Estimated by a model fitted to DFT

{"formula": "Sc₂O₃ (scandium oxide)", "sg": "Ia3̄, no. 206", "case": "Ge hopping between interstitial positions, bixbyite, +4 charge state", "xc": "estimated r²SCAN", "migration barrier [eV]": 2.06}
{"formula": "ZnS (zinc sulfide)", "sg": "F4̄3m, no. 216", "case": "Sb hopping between interstitial positions, zinc-blende, neutral", "xc": "ML-HSE06", "migration barrier [eV]": 0.67}
{"formula": "HfO₂ (hafnium oxide)", "sg": "Pca2₁, no. 29", "case": "Ru hopping between interstitial positions, polar orthorhombic, +1 charge state", "xc": "estimated r²SCAN", "migration barrier [eV]": 2.46}
{"formula": "TiO₂ (titanium oxide)", "sg": "I4₁/amd, no. 141", "case": "Fe hopping between interstitial positions, anatase, +4 charge state", "xc": "estimated HSE06", "migration barrier [eV]": 1.05}
{"formula": "Y₃Al₅O₁₂ (yttrium aluminum oxide)", "sg": "Ia3̄d, no. 230", "case": "Bi hopping between interstitial positions, garnet, +1 charge state", "xc": "ML-estimated HSE06", "migration barrier [eV]": 0.99}
{"formula": "ZrO₂ (zirconium oxide)", "sg": "P2₁/c, no. 14", "case": "diffusion of Zr-site C via Zr vacancies, monoclinic, -4 charge state", "xc": "surrogate HSE06", "migration barrier [eV]": 3.73}
{"formula": "SiC", "sg": "F-43m", "case": "P migration by the interstitial mechanism, 3C, charge +1", "xc": "ML-estimated r²SCAN", "migration barrier [eV]": 1.87}
{"formula": "YOF", "sg": "R3̄m, no. 166", "case": "Sn hopping between interstitial positions, rhombohedral, +2 charge state", "xc": "estimated r²SCAN", "migration barrier [eV]": 1.96}